Surrogate-model predictions

formula; functional; remark; interfacial work of separation [J/m²]
film of NiSi2(111) on NdB6(111); ML-r²SCAN+rVV10; -; 1.57
P6/mmm ScB2(10-11) on P312 SrGeTeO6(0001); ML-r²SCAN+rVV10; this method failed a lab check: work of separation; 0.7